# Output of a DFT surrogate for materials that may not exist (not first-principles results)

Q: What does ML-r²SCAN+rVV10 give for K3CsSnS4 (potassium cesium tin sulfide) [No. 218]?
A: The K0 is 21 GPa.

Q: What does ML-r²SCAN+rVV10 give for VAg2As2 (vanadium silver arsenide) [No. 12]?
A: The K0 is 92 GPa.